# Approximate values from a learned model for materials that may not exist

- Y2LaCs3Se6 (C2/m, No. 12): ML-r2SCAN+rVV10 effective mass of holes 0.91 m0
- PuGeTe3 (R-3, No. 148), neutral germanium vacancy (VGe), Ge-rich: ML-r2SCAN+rVV10 formation energy E_f 1.49 eV
- SnSeS (101) (C2/m, No. 12): ML-r2SCAN+rVV10 surface energy per unit area 0.29 J/m2
- monolayer GaS in contact with NbC(100): ML-r2SCAN+rVV10 with HSE06 band edges (remark: this method failed a lab check) n-type SBH 0.29 eV
- Fe4BAlGa4 (11-20) (R3m, No. 160): ML-r²SCAN workfunction 4.54 eV
- SnCo3N (Fd-3m, No. 227): ML-r²SCAN predicted bandgap energy 0.00 eV
- WNi4 on an AlAs(110) substrate: ML-r2SCAN with HSE06 band edges (remark: this method failed a lab check) n-type SBH 0.86 eV
- Al4IrMgGe2 (31-1) (Cm, No. 8): ML-r²SCAN workfunction 4.26 eV